Rough figures, taken from calculations and perturbed at random.

For the orthorhombic SrH$_2$(001)/hexagonal MoS$_2$(0001) heterojunction, we find the approximate r2SCAN+rVV10 with HSE06 band edges hole barrier from SrH$_2$ into MoS$_2$ to be 0.14 eV.
With the approximate r2SCAN (VASP, relaxed) functional, the E$_{seg}$ (bulk → site) for silicon contacted by amorphous Ti$_{0.50}$Si$_{0.50}$ (sample 26) with Al in place of Si at site 2 of plane 3 (4 neighboring Si atoms) works out to -1.4 eV.
When interstitial Sn diffusion in 4H-SiC (q=+2) is treated with approximate r2SCAN, the 3D migration energy E$_m$ (upper bound) is about 3.71 eV.
Density functional theory with approximate r2SCAN puts the segregation energy at the most favorable site for sulfur in palladium at 700 K at -1.6 eV.
At the approximate r2SCAN level, the (4+/3+) charge transition level above the VBM for a N dopant on an O site next to a Ca dopant on a Hf site ($\mathrm{N_{O}}$–$\mathrm{Ca_{Hf}}$) in monoclinic HfO$_2$ (P2$_1$/c) (remark: the host may rearrange around Ca_Hf–N_O(+4); Ca_Hf–N_O(+4) may not be converged) is about -0.3 eV.
Based on approximate r2SCAN, the interfacial segregation energy relative to bulk GaAs for selenium occupying the arsenic site at the boundary between the Al$_{0.5}$Ga$_{0.5}$As layer and the underlying GaAs(001) (1.56·10¹⁴ at./cm²) is estimated at about -0.09 eV.
Next is phosphorus in titanium at 600 K, where approximate r2SCAN puts the segregation free energy at grain boundaries (ΔF$_{seg}$) at about -0.73 eV.
With exchange and correlation described by approximate r2SCAN, the energy at the top of the highest solute-atom jump for vacancy-mediated vanadium diffusion on the Co sublattice in fluorite-type CoSi$_2$ (remark: The search reached its limit of time before it had tried every likely hop, so a lower path is likelier than usual) is 1.99 eV.
This section concerns Al on Zn's site next to Si on Ga's site in InGaZnO4 (P2/m, an ordered alloy), whose E$_b$ for neutral defects (positive = bound) in approximate HSE06 is about -0.47 eV.
In approximate r2SCAN with HSE06 band edges, the p-type SBH associated with AlN(10-10) covered by YSb (remark: this method failed its lab check) is 3.27 eV.
